Output of a DFT surrogate for materials that may not exist (not first-principles results).

With ML-r2SCAN, we obtain for BaSnSeO6 (P-31c, trigonal) (300 K) a lattice thermal conductivity along the c axis of 3.8 W/mK.
With ML-r2SCAN+rVV10, we obtain for MgCl2 (Pnnm, orthorhombic) (300 K) a lattice thermal conductivity along the c axis of 5.5 W/mK.
With ML-r2SCAN, we obtain for ThZrO4 (I4_1/amd, tetragonal) (300 K) a lattice thermal conductivity along the c axis of 7.6 W/mK.
With ML-r2SCAN+rVV10, we obtain for Sr2GaGeP (P2_1/m, monoclinic) (300 K) a lattice thermal conductivity along the c axis of 1.65 W/mK.
Calculations on Ga3TeSe3 (P4/nmm, tetragonal) (300 K) with ML-r2SCAN+rVV10 yield a lattice thermal conductivity along the c axis of 1.94 W/mK.
With ML-r2SCAN, we obtain for ordered Ga0.5Al0.5P (Pna2_1, orthorhombic) (300 K) a lattice thermal conductivity along the c axis of 49 W/mK.
With ML-r2SCAN+U, we obtain for DyTaTeO6 (P-31c, trigonal) (300 K) a lattice thermal conductivity along the c axis of 1.85 W/mK.
Calculations on NaSr3BiO6 (R-3m, rhombohedral) (300 K) with ML-r2SCAN yield a lattice thermal conductivity along the c axis of 3.6 W/mK.
With ML-r2SCAN+rVV10, we obtain for Rb2Hg3Se4 (Ibam, orthorhombic) (300 K) a lattice thermal conductivity along the c axis of 0.349 W/mK.
Calculations on BaAl2Si2O8 (Amm2, orthorhombic) (300 K) with ML-r2SCAN yield a lattice thermal conductivity along the c axis of 2.56 W/mK.
Calculations on SrZr2B2S6O2 (Pnma, orthorhombic) (300 K) with ML-r2SCAN yield a lattice thermal conductivity along the c axis of 1.43 W/mK.
With ML-r2SCAN+rVV10, we obtain for Ga2P2Te6 (R-3, rhombohedral) (300 K) a lattice thermal conductivity along the c axis of 0.41 W/mK.